Machine-learning estimates, not calculations

| Compound | Method | Remark | Result |
|---|---|---|---|
| I41/amd YSi2(001) on P42/mnm MoO2(001) | ML-estimated r2SCAN+rVV10 | - | work per unit area to separate the interface into two free surfaces 1.49 J/m^2 |
| Mg(0001) deposited on BN(0001) (layered boron nitride structure) | ML-estimated r2SCAN+rVV10 | this method failed its lab check | reversible work per unit area to separate the interface into two free surfaces 0.23 J/m^2 |
| Ti3SiC2(10-12)/Al(100) interface | ML-estimated r2SCAN+rVV10 | - | work per unit area to separate the interface into two free surfaces 2.78 J/m^2 |
| FeCo(110)/V3B4(001) interface | ML-estimated r2SCAN+rVV10 | - | work per unit area to separate the interface into two free surfaces 4.84 J/m^2 |
| Ta(110) deposited on Al-terminated Nb2AlC(0001) (211 MAX structure) | ML-estimated r2SCAN+rVV10 | this method has passed no lab check, and failed one on pairs that react | reversible work per unit area to separate the interface into two free surfaces 4.4 J/m^2 |
| V6C5(0001)/CaI2(0001) interface | ML-estimated r2SCAN+rVV10 | this method failed a lab check: work of separation | work per unit area to separate the interface into two free surfaces 0.26 J/m^2 |
| AgMg(110) deposited on SiO2(0001) (quartz structure) | ML-estimated r2SCAN+rVV10 | this method failed a lab check: a work of adhesion's change between two substrates | reversible work per unit area to separate the interface into two free surfaces 0.28 J/m^2 |
| I41md TaAs(001) on P6/mmm LaZn5(11-21) | ML-estimated r2SCAN+rVV10 | - | work per unit area to separate the interface into two free surfaces 3.56 J/m^2 |
| Pd3Sn(111)/Ge(100) interface | ML-estimated r2SCAN+rVV10 | this method failed a lab check: work of separation | work per unit area to separate the interface into two free surfaces 2.15 J/m^2 |
| Hf(0001) deposited on YVO4(110) (zircon structure) | ML-estimated r2SCAN+rVV10 | this method failed a lab check: a work of adhesion's change between two substrates | reversible work per unit area to separate the interface into two free surfaces 2.6 J/m^2 |
| FeCo(110)/Pd4S(100) interface | ML-estimated r2SCAN+rVV10 | - | work per unit area to separate the interface into two free surfaces 3.5 J/m^2 |
| NbSi2(10-10)/ThNi2(10-11) interface | ML-estimated r2SCAN+rVV10 | - | work per unit area to separate the interface into two free surfaces 3.63 J/m^2 |
| NdB6(111)/monoclinic MoO2(10-1) interface | ML-estimated r2SCAN+rVV10 | - | work per unit area to separate the interface into two free surfaces 1.82 J/m^2 |
| Ta5Si3(110)/Ag3PS4(010) interface | ML-estimated r2SCAN+rVV10 | this method failed a lab check: work of separation | work per unit area to separate the interface into two free surfaces 2.87 J/m^2 |
| CoGe(001)/Ru(0001) interface | ML-estimated r2SCAN+rVV10 | - | work per unit area to separate the interface into two free surfaces 3.74 J/m^2 |
| Ti5Se4(110)/NaH(100) interface | ML-estimated r2SCAN+rVV10 | this method failed a lab check: work of separation | work per unit area to separate the interface into two free surfaces 0.77 J/m^2 |